Estimates, from a fitted model

# ML-estimated atomic volume [Å³]; ML-estimated rigidity [GPa]
PdSe₂Br₆, 30.9 5.9
Nb₂MoH₆Br₃O₂, 14.93 16.9
DyHg₀.₈Se₀.₂, 24.8 29.6
Ba₂Cd₃, 33.3 14.4
monoclinic CsTiCl₃ (C2/m), 27.9 10.1
Rb₅SnAs₃, 37.0 8.1
CuF₂(H₂O)₂(Te₄H₄N₂), 13.18 11.3
KCuH3C3O6, 11.79 11.6
Rb₃Ge₄Mo, 31.5 10.9
AgTa(GeS3)3, 22.8 17.1
K₂SnTeO₆, 13.00 80
CsYC4S8, 23.8 8.2
CeSn₂Zn₂, 23.1 29.4
La₆Al₀.₁B₀.₉N₃O₆, 15.77 56
CaPrW₂O₈, 13.33 43.4
SnH₉C₄SCl, 12.25 4.81
P₂PbO₄, 14.88 19.5
NaMn₃Zn₂O₈, 10.65 57
Cu₂SiPb, 17.06 34.8
Rb₂As₄Pd₃O₁₄, 16.00 18.4
Sc₅AgSb₂S₂O₁₁, 14.08 39.6
CaAl4Te7, 31.3 14.6
DyBi2FO4, 15.16 42.4
CaZrI6O18, 15.48 20.1